Compound & Space group & Method & Bulk modulus K [GPa] \\
\hline
CaGaY$_5$ & P4/mmm, no. 123 & ML-r2SCAN & 39.4 \\